Estimated by a model fitted to DFT

[surrogate HSE06 hybrid DFT] silicon-I, (Li(i) + K(i)) complex: Eb (energy released on pairing) for neutral pair from neutral constituents = -0.27 eV
[ML-predicted HSE06 hybrid DFT] c-boron arsenide, (Ga(B) + As(B)) complex: Eb (energy released on pairing) for neutral pair from neutral constituents = 0.05 eV
[ML-HSE06 hybrid DFT] 4H-silicon carbide, (N(i) + In(C)) complex: Eb (energy released on pairing) for In(C)^{0} + N(i)^{+} → (In(C)–N(i))^{+} = 1.12 eV
[surrogate HSE06 hybrid DFT] InGaZnO4 [P2/m], As on O's site next to Mg on Ga's site, an ordered alloy: Eb (energy released on pairing) for neutral pair from neutral constituents = 1.84 eV
[ML-predicted HSE06 hybrid DFT] wurtzite gallium nitride [P63mc], vanadium at an interstitial site next to a germanium dopant on a gallium site: Eb (energy released on pairing) for Ge(Ga)^{+} + vanadium(i)^{+} → (Ge(Ga)–vanadium(i))^{2+} = -0.37 eV
[ML-HSE06 hybrid DFT] m-hafnium oxide, (Fe(i) + K(Hf)) complex: Eb (energy released on pairing) for K(Hf)^{-} + Fe(i)^{3+} → (K(Hf)–Fe(i))^{2+} = 1.68 eV
[estimated HSE06 hybrid DFT] w-aluminum nitride, vanadium at an interstitial site next to a zirconium dopant on an aluminum site (remark: shallow levels aren't counted): (3+/2+) triple donor level above the valence band = 1.92 eV
[ML-HSE06 hybrid DFT] wurtzite ZnO [P63mc], Si on O's site next to interstitial Li (remark: shallow levels aren't counted): (3+/+) transition level above the valence band = 0.59 eV
[ML-estimated HSE06 hybrid DFT] ZrO2 (zirconia) [P42/nmc], In(i) diffusion, tetragonal, +1 charge state: migration barrier = 1.61 eV
[surrogate HSE06 hybrid DFT] cubic yttrium oxide, (S(O) + Li(Y)) complex: Eb (energy released on pairing) for Li(Y)^{2-} + S(O)^{0} → (Li(Y)–S(O))^{2-} = 1.01 eV
[ML-estimated r2SCAN meta-GGA] In2O3 [Ia-3], N migration by the interstitial mechanism, bixbyite, charge -3: migration barrier = 2.01 eV
[ML-predicted HSE06 hybrid DFT] quartz (silica) [P3221], (Fe(i) + Zr(Si)) complex (remark: shallow levels aren't counted): (+/0) donor level above the valence band = 4.15 eV
[estimated HSE06 hybrid DFT] 2H-tungsten disulfide, (O(S) + F(S)) complex: Eb (energy released on pairing) for F(S)^{-} + O(S)^{0} → (F(S)–O(S))^{-} = 0.32 eV
[estimated HSE06 hybrid DFT] hexagonal lanthanum oxide, (V(O) + Mg(La)) complex (remark: shallow levels aren't counted): (+/0) donor level above the valence band = 4.07 eV
[surrogate HSE06 hybrid DFT] alpha-Al2O3 [R-3c], Be on Al's site next to Y on Al's site: Eb (energy released on pairing) for Be(Al)^{-} + Y(Al)^{0} → (Be(Al)–Y(Al))^{-} = 0.27 eV
[ML-predicted r2SCAN meta-GGA] GaSb (gallium antimonide) [F-43m], F(i) diffusion, zinc-blende, -1 charge state: migration barrier = 0.9 eV
[estimated HSE06 hybrid DFT] monoclinic gallium oxide, (Mn(i) + Si(Ga)) complex: Eb (energy released on pairing) for n-type limit, EF = Ec = -0.02 eV
[surrogate r2SCAN meta-GGA] BeO (beryllium oxide) [P63mc], diffusion of the Ta(Be)-V(Be) complex, wurtzite, +1 charge state: migration barrier = 2.75 eV
[surrogate HSE06 hybrid DFT] MgO [Fm-3m], Be on Mg's site next to P on Mg's site (remark: shallow levels aren't counted): (+/−) transition level above the valence band = 5.15 eV
[estimated HSE06 hybrid DFT] zinc-blende aluminum arsenide, (Te(As) + Cl(As)) complex: Eb (energy released on pairing) for Cl(As)^{2+} + Te(As)^{+} → (Cl(As)–Te(As))^{3+} = -0.58 eV
[ML-estimated HSE06 hybrid DFT] HfZrO4 (HZO) [Pc], (V(Hf) + Ge(Zr)) complex, ordered alloy phase (remark: shallow levels aren't counted): (4−/6−) transition level above the valence band = 4.86 eV
[surrogate r2SCAN meta-GGA] Cu2O (cuprous oxide) [Pn-3m], Ti(i) diffusion, cuprite, +2 charge state: migration barrier = 0.86 eV
[estimated HSE06 hybrid DFT] rutile TiO2 [P42/mnm], Ga on Ti's site next to Si on Ti's site (remark: shallow levels aren't counted): (0/−) acceptor level below the conduction band = 2.92 eV
[surrogate HSE06 hybrid DFT] ZrSiO4 [I41/amd], Nb on Si's site next to a vacancy of Zr: Eb (energy released on pairing) for neutral pair from neutral constituents = 4.25 eV
[surrogate HSE06 hybrid DFT] 2H-molybdenum disulfide, (Cl(i) + N(S)) complex: Eb (energy released on pairing) for EF = Ev + Eg/2 = 1.54 eV
[ML-predicted HSE06 hybrid DFT] ZB indium phosphide, (Nb(In) + Be(In)) complex: Eb (energy released on pairing) for n-type limit, EF = Ec = 0.03 eV
[surrogate HSE06 hybrid DFT] zinc-blende gallium arsenide, vanadium at an interstitial site next to a magnesium dopant on a gallium site: Eb (energy released on pairing) for Mg(Ga)^{-} + vanadium(i)^{+} → (Mg(Ga)–vanadium(i))^{0} = 0.54 eV
[ML-HSE06 hybrid DFT] zircon-type hafnium silicate, (Y(Hf) + C(Si)) complex: Eb (energy released on pairing) for C(Si)^{2+} + Y(Hf)^{-} → (C(Si)–Y(Hf))^{+} = 1.16 eV
[estimated HSE06 hybrid DFT] cubic diamond (carbon), (N(i) + B(C)) complex: Eb (energy released on pairing) for B(C)^{-} + N(i)^{0} → (B(C)–N(i))^{-} = 0.28 eV
[estimated r2SCAN meta-GGA] ZnTe (zinc telluride) [F-43m], Ta(i) diffusion, zinc-blende, +1 charge state: migration barrier = 1.26 eV